Surrogate-model predictions

| formula | space group | case | method | remark | result |
|---|---|---|---|---|---|
| wurtzite ZnO | - | substitutional nitrogen on the oxygen sublattice beside iron replacing a zinc atom | estimated HSE06 | shallow levels aren't counted | (+3/+1) level measured from the valence band maximum 0.04 eV |
| monoclinic HfO2 | - | Li interstitial next to one N atom in an interstitial position | ML-predicted HSE06 | shallow levels aren't counted | E(0/-2) − E_VBM 3.43 eV |
| β-Ga2O3 | C2/m | Mo on Ga's site next to Ti on Ga's site | ML-estimated HSE06 | shallow levels aren't counted | transition level above valence band (+1/0) 3.53 eV |
| α-quartz SiO2 | - | Li on Si's site next to interstitial Cu | ML-HSE06 | shallow levels aren't counted | ε(+2/+1) referenced to the valence band edge 0.27 eV |
| θ-Al2O3 | C2/m | interstitial Li next to interstitial vanadium (V, which isn't a vacancy) | ML-estimated HSE06 | shallow levels aren't counted | double donor level (2+/1+) above E_v 4.5 eV |
| silicon | - | Se on Si's site next to interstitial Cr | ML-predicted HSE06 | shallow levels aren't counted | transition level above valence band (+1/0) 1.03 eV |
| bixbyite In2O3 | Ia-3 | Cr_i interstitial beside a vacant In site | ML-HSE06 | shallow levels aren't counted | transition level above valence band (+1/0) 1.85 eV |
| 4H-SiC | P63mc | single Ti atom replacing Si directly beside the Lu_Si substitutional defect | ML-predicted HSE06 | shallow levels aren't counted | E(0/-1) − E_VBM 0.77 eV |
| β-Si3N4 | - | complex of Y on the Si site and a Fe atom at an interstitial site | ML-estimated HSE06 | shallow levels aren't counted | +2/+1 charge-state transition energy above the VBM 0.72 eV |